# Properties predicted by machine learning for possibly hypothetical materials

[ML-HSE06] magnesium aluminum iridium oxide (Mg₂AlIrO₆) in R3: predicted E_gap = 1.14 eV
[ML-r2SCAN, quasi-harmonic to first order] Li2MgO2 in Ibca: r2SCAN-calculated average linear thermal expansivity at T = 300 K = 14.3 ×10⁻⁶ K⁻¹
[ML-r2SCAN with HSE06 band edges] CaZn3O4 in Cm, Lu on Ca's site, in the growth that favours it most (remark: further charges may be stable): midgap formation energy = -1.20 eV
[ML-r2SCAN+rVV10 with HSE06 band edges] 1L-MoSi₂N₄ supported on CuZn (110) (remark: this method failed a lab check): E_c − E_F at the interface = 0.86 eV
[ML-r2SCAN+rVV10] Cs2MnS2 in Ibam, neutral Mn vacancy, Mn-rich: formation enthalpy = 2.98 eV
[ML-HSE06 with spin-orbit coupling] Ge₅Te₃ in P3̄m1: predicted E_gap = 0.00 eV
[ML-r2SCAN] In₃GaSeS₃ in P3̄: formation energy from the elements = -0.68 eV per atom
[ML-r2SCAN] MgMoFe₁₄ intermetallic in P4/mmm: predicted E_gap = 0.00 eV